These calculated values have been blurred a little, so none is exact

Q: What does approximate HSE06 give for N on O's site next to Si on Al's site in α-Al2O3?
A: The ε(+2/+1) measured down from the conduction band edge is 6.59 eV.